Machine-learning estimates, not calculations

Nb5Se4(100) (I4/m)/PtS(001) (P4_2/mmc) by estimated r²SCAN+rVV10 (remark: this method failed a lab check: work of separation) → work of separation 1.11 J/m^2
I41/amd Sn(100) on P-3m1 BaMg2P2(10-11) by estimated r²SCAN+rVV10 (remark: this method failed a lab check: work of separation) → work of separation 0.69 J/m^2
Fm-3m Ca(110) on R-3m CuRhO2(10-14) by estimated r²SCAN+rVV10 (remark: this method failed a lab check: work of separation) → work of separation 4.75 J/m^2
BaCu2Se2(100) (Pnma)/SrS(100) (Fm-3m) by estimated r²SCAN+rVV10 → work of separation 1.02 J/m^2
TaO2(110) (P4_2/mnm)/W(100) (Im-3m) by estimated r²SCAN+rVV10 → work of separation 2.79 J/m^2
Zr(0001) bonded to LaOCl(001) by estimated r²SCAN+rVV10 (remark: this method failed a lab check: a work of adhesion's change between two substrates) → work of separation 0.9 J/m^2
LaGa2(0001) (P6/mmm)/MoO2(101) (P4_2/mnm) by estimated r²SCAN+rVV10 → work of separation 2.99 J/m^2
AgGaS2(101) (I-42d)/Bi2O2Te(103) (I4/mmm) by estimated r²SCAN+rVV10 → work of separation 0.64 J/m^2
Pm-3m LaPb3(110) on Cmcm TiSi2(021) by estimated r²SCAN+rVV10 → work of separation 1.69 J/m^2
CdS(110) (F-43m)/Ca3WO6(10-1) (P2_1/c) by estimated r²SCAN+rVV10 → work of separation 1.04 J/m^2
In(101) bonded to HfGeO4(112) by estimated r²SCAN+rVV10 (remark: this method failed a lab check: a work of adhesion's change between two substrates) → work of separation 1.22 J/m^2
Ni3P(110) (I-4)/CsPbCl3(100) (Pm-3m) by estimated r²SCAN+rVV10 (remark: this method failed a lab check: work of separation) → work of separation 0.8 J/m^2